La2Pt4InP3 (P-4m2) by ML-r²SCAN => plasma energy ħω_p 3.87 eV
amorphous Y0.51Si0.28Al0.21O1.64 by ML-r2SCAN+rVV10 (remark: a learned potential made the glass) => Young modulus 106 GPa
SrCaAsBr (R3m) by ML-r2SCAN+rVV10 => hole effective mass m_h* 2.14 m_0
LiAlC (I4_1md) by ML-HSE06 => estimated energy band gap 1.61 eV